Estimated by a model fitted to DFT

compound & space group & case & method & binding energy E$_b$ (positive = bound) for (N$_{\mathrm{O}}$-N$_{\mathrm{O}}$)[2+] from N$_{\mathrm{O}}$[0] + N$_{\mathrm{O}}$[2+] [eV] \\
\hline
monoclinic HfO2 & P21/c & N on O's site next to N on O's site & ML-estimated HSE06 & 3.17 \\